Machine-learning estimates, not calculations

| Crystal | Functional | Remark | Interfacial work of separation [J m-2] |
|---|---|---|---|
| SiO2 (10-10) (P3221)/RbTbS2 (10-14) (R-3m) | ML-r2SCAN+rVV10 | - | 1.5 |
| Pnnm NiSb2(010) on P63/mmc TiSe(10-10) | ML-r2SCAN+rVV10 | - | 0.7 |
| Cmcm Zr3AlN(010) on I4/mcm Ta2Ni(110) | ML-r2SCAN+rVV10 | - | 4.9 |
| Fm-3m PmPo(100) on I4/mmm Ca4Bi2O(001) | ML-r2SCAN+rVV10 | this method failed a lab check: work of separation | 1.1 |
| TiGa3 (112) (I4/mmm)/Pd5B2 (100) (C2/c) | ML-r2SCAN+rVV10 | - | 3.3 |
| P63mc ZnO(0001)B on R-3m YOF(0001) | ML-r2SCAN+rVV10 | - | 1 |
| NbN (10-10) (P-6m2)/CoCr2O4 (110) (Fd-3m) | ML-r2SCAN+rVV10 | this method failed a lab check: work of separation | 1.6 |
| Au (111) on ZrSiO4 (101) (zircon type) | ML-r2SCAN+rVV10 | this method failed a lab check: a work of adhesion's change between two substrates | 0.9 |
| Fm-3m CaF2(110) on P2/c Lu2WO6(001) | ML-r2SCAN+rVV10 | - | 1.8 |
| Fm-3m CaO(100) on Fm-3m CaSe(100) | ML-r2SCAN+rVV10 | - | 0.5 |
| PtSi (011) (Pnma)/KNdS2 (0001) (R-3m) | ML-r2SCAN+rVV10 | this method failed a lab check: work of separation | 0.4 |
| Cr (110) (Im-3m)/InP (110) (F-43m) | ML-r2SCAN+rVV10 | this method failed a lab check: work of separation | 2.5 |
| Sr (10-11) (P63/mmc)/Ti9Se2 (010) (Pbam) | ML-r2SCAN+rVV10 | - | 1.4 |
| Ti3InN (110) (Pm-3m)/TaSi2 (10-10) (P6422) | ML-r2SCAN+rVV10 | - | 4.4 |
| WB (001) (I41/amd)/Cu3Sn (100) (Pmmn) | ML-r2SCAN+rVV10 | - | 2.9 |
| Hf3Ge2 (100) (P4/mbm)/Y2BiO2 (101) (I4/mmm) | ML-r2SCAN+rVV10 | - | 2.7 |
| R-3m KPrO2(10-14) on P-4m2 CdZnTe2(100) [zincblende (110)] | ML-r2SCAN+rVV10 | - | 0.5 |
| PbTe (110) (Fm-3m)/La2TiO5 (001) (Pnma) | ML-r2SCAN+rVV10 | - | 0.7 |
| LaPd3 (111) (Pm-3m)/PdTe2 (0001) (P-3m1) | ML-r2SCAN+rVV10 | - | 1.8 |
| CaSe (100) (Fm-3m)/CaZn2P2 (0001) (P-3m1) | ML-r2SCAN+rVV10 | - | 0.6 |
| C2/c SnNb2O6(100) on P63/mmc Al5C3N(0001) | ML-r2SCAN+rVV10 | - | 0.4 |
| Pd (100) (Fm-3m)/Cu2CdGeTe4 (103) (I-42m) | ML-r2SCAN+rVV10 | this method failed a lab check: work of separation | 2.6 |
| Pnnm CuSe2(010) on Ama2 Sr2SnS4(100) | ML-r2SCAN+rVV10 | this method failed a lab check: work of separation | 0.4 |
| TmMg (100) (Pm-3m)/CoPt (001) (P4/mmm) | ML-r2SCAN+rVV10 | - | 4.5 |